A machine-learned model estimated all of the following values to approximate the stated functional; they are not calculations or measurements. Some random noise has been added.

In this work, the neutral-pair binding energy for the 1NN complex of the Se_Ge substitutional defect with F occupying one Ge site in SiGe, ordered as zinc blende (the real alloy is random) at the estimated HSE06 level is 1.44 eV.
With the estimated HSE06 functional, the binding energy (energy released when two neutral defects form a neutral pair) for an extra Cl atom between lattice sites next to Cd substituting for Si in Si works out to 1.5 eV.
The defect-pair binding energy (all species neutral, positive for attraction) that estimated HSE06 assigns to the nearest-neighbour pair of the Pt interstitial and the Co interstitial in SiGe is about 0.8 eV.
In the estimated HSE06 description of P substituting for Ge as a nearest neighbour of the W-on-Si substitution in SiGe, the binding energy (neutral pair relative to its separate neutral parts, positive if bound) is 1.9 eV.
Within the estimated HSE06 approximation, the defect binding energy (pair and separate parts all uncharged, positive means bound) for a complex of an interstitial Al atom and interstitial Al at nearest-neighbour separation in silicon takes the value 0.8 eV.
Next is In substituting for Ge next to the Fe_Si substitutional defect in SiGe (F-43m) (remark: all defects neutral), where estimated HSE06 puts the binding energy at 0.3 eV.
For the Ru-on-Si substitution with a single Hf atom replacing Ge as its nearest neighbour in SiGe, ordered as zinc blende (the real alloy is random), we find the estimated HSE06 neutral-pair binding energy (positive when the pair is more stable than its separate neutral parts) to be 1.5 eV.
When the complex formed when an extra Ru atom between lattice sites joins a vacancy with three C on neighbouring lattice sites in Si (Fd-3m) (remark: all defects neutral) is treated with estimated HSE06, the binding energy of the added interstitial is 2.82 eV.
For reference, the estimated HSE06 neutral complex binding energy for Ge (Fd-3m) with Sr on the Ge sublattice sitting right next to one La atom in place of a host Ge atom is about 1.90 eV.
For the binding energy (energy released when two neutral defects form a neutral pair) for a pair of adjacent defects in SiGe, ordered as zinc blende (the real alloy is random) comprising Sn substituting for Ge and F on the Si sublattice, the estimated HSE06 value is 0.72 eV.
For the defect-defect binding energy of the Zr_Si substitutional defect in the first coordination shell of the Nb_Si substitutional defect in silicon (remark: all defects neutral), estimated HSE06 yields 2.20 eV.
